compound; symmetry; case; theory; remark; result
Hf5Nb2SiN; C2/m; -; ML-PBEsol; -; room-temperature resistivity 109 uOhm cm
SnPd3; Pm-3m; (111) surface; ML-r²SCAN+rVV10; -; electron work function 4.8 eV
NaAcMo2O8; I-4; neutral V_O center, O-rich; ML-r²SCAN; -; formation energy 5.2 eV
WPt4; I4/m; -; ML-r²SCAN; -; heat of formation -0.2 eV atom⁻¹
BaPtAgSb2; P4/nmm; (100)-oriented surface; ML-r²SCAN; -; γ_surf 0.7 J/m2
Ge2SiS6; C2; -; ML-r²SCAN+rVV10; -; estimated bandgap energy 2.4 eV
BaCsCoTe3; Cmcm; Co migration by the vacancy mechanism, charge: 1, path: the easiest; ML-HSE06 on a learned potential's paths; -; E_mig 1.1 eV
Rh(111) on MgTiO3(10−14) (ilmenite structure); -; -; ML-r²SCAN+rVV10; this method failed a lab check; interface separation energy 1.3 J/m2
Zr6FeAl2 on 3C-SiC(001); -; -; ML-r²SCAN with HSE06 band edges; this method failed a lab check; Schottky barrier Φn 0.3 eV
CaNb2O6; Pbcn; -; ML-HSE06; -; ε_inf 4.1
Sn0.40625Si0.59375/Si0.25Ge0.71875Sn0.03125 heterojunction, pseudomorphic on Si0.90625Ge0.09375(001); -; -; ML-HSE06+SOC; this method failed a lab check; valence band offset (first layer relative to the second layer) 0.0 eV
FeRhSeS2; C2; -; ML-PBE0; -; heat of formation -0.6 eV atom⁻¹
Sc3Ge6BiTe12; P-1; (010)-oriented surface; ML-r²SCAN+rVV10; -; γ_surf 0.4 J/m2
Sr27Se20S6; Immm; neutral V_Se center, Se-rich; ML-r²SCAN; -; formation energy 5.1 eV
In5Rh2; C2/m; -; ML-r²SCAN; -; heat of formation -0.3 eV atom⁻¹
C4H8AsOPS2; P-1; -; ML-HSE06; -; estimated bandgap energy 4.1 eV
La5IrIn; P4/mmm; (111) surface; ML-r²SCAN; -; γ_surf 0.8 J/m2
amorphous B75Ti17Ni8 oxide; -; -; ML-r²SCAN with HSE06's shift; "a learned potential made the glass; this method failed a lab check"; estimated Tauc band gap 4.6 eV
YB2 on AlP(001); -; -; ML-r²SCAN with HSE06 band edges; this method failed a lab check; Schottky barrier Φn 0.5 eV
CaAl2Ag3Ir2S12; P4mm; -; ML-r²SCAN; -; estimated bandgap energy 0.0 eV
amorphous Zr27.5Al11.8O36.4N24.3; -; -; ML-r²SCAN+rVV10; a learned potential made the glass; mass density 5.0 g/cm3
Al6Cu3Sn2Sb3O22; R3; -; ML-r²SCAN; -; CBM effective mass 0.4 m_e
AgAl3As2S2; P-4m2; As_S center; ML-r²SCAN+rVV10 with HSE06 band edges; further charges may be stable; ε(0/1-) − Ev 1.2 eV
Li3Be6Al3S8O4; I-4; V_Li center, growth conditions giving the lowest defect formation energy; ML-r²SCAN with HSE06 band edges; further charges may be stable; formation energy ΔEf with the Fermi level at the center of the bandgap 0.2 eV
SrSnO3/SrHfO3 heterojunction, pseudomorphic on KTaO3(001); -; -; an ML model of a dielectric-dependent hybrid+SOC; this method failed a lab check; conduction band offset (second layer relative to the first layer) 2.1 eV
amorphous Si15.3Ta12.5Y4.2O68.1; -; -; ML-r²SCAN; a learned potential made the glass; form. energy -3.0 eV atom⁻¹
SrPd2Ge2; I4/mmm; (001)-oriented surface; ML-r²SCAN; -; electron work function 1.9 eV
1L Bi2Se3 in contact with TiSe2; -; -; ML-r²SCAN+rVV10; -; unrelaxed separation energy per unit area 0.2 J/m2
Cu3Nb2N3S; Amm2; -; ML-r²SCAN+rVV10; -; estimated bandgap energy 0.0 eV
Ca3Pd4Co2; C2/m; -; ML-r²SCAN; -; estimated bandgap energy 0.0 eV
film of Pt3Zn on a-ZrO2; -; -; ML-r²SCAN; a learned potential made the glass; unrelaxed interfacial separation energy per unit area 1.5 J/m2
CaMnS3; Pnma; -; ML-r²SCAN; -; bulk modulus 66 GPa